About these data: all values are estimated by a machine-learned model of the named method and are neither calculated nor measured. Some random noise has been added.

Going by ML-HSE06, the defect-pair binding energy (all species neutral, positive for attraction) for a pair of adjacent defects in Ge comprising the Hf-on-Ge substitution and an interstitial Co atom should be 1.2 eV.
Turning to the defect in Ge made by adding Zr at an interstitial site to a vacancy with three Bi on neighbouring lattice sites (remark: all defects neutral), the ML-HSE06 stepwise interstitial binding energy amounts to about 1.6 eV.
Result for a vacancy with one Se and two Si on neighbouring lattice sites in Ge (remark: all defects neutral), ML-HSE06 level, total vacancy-dopant binding energy: 3.06 eV.
In the ML-r2SCAN+rVV10 description of TiN(001) in contact with HfSi(111) (FeB structure) across an interface containing O at 9.3 atoms per nm² (remark: this method has passed no lab check, and failed one on pairs that react), the work of separation after relaxation is 1.2 J/m².
The ML-HSE06 number for the complex binding energy (sum of the two neutral formation energies minus that of the neutral pair) of the La_Cd substitutional defect with an empty Cd lattice site as its nearest neighbour in CdTe is about 1.7 eV.
According to ML-HSE06, the total binding energy (energy released on assembling the neutral cluster from isolated neutral defects) for the dopant-decorated vacancy As2Sn2V in germanium equals 4.2 eV.
The ML-r2SCAN relaxed film-substrate work of separation for an overlayer of Ir(001) on rutile-type IrO2(110) with 11.3 atoms of C per square nanometre at the buried interface (remark: not checked against measurements) is 2.4 J/m2.
With the ML-HSE06 functional, the pair binding strength (energy by which the neutral pair lies below its separate neutral constituents) for bixbyite Y2O3 in which the Y vacancy has captured one Fe atom in an interstitial position works out to 8.2 eV.
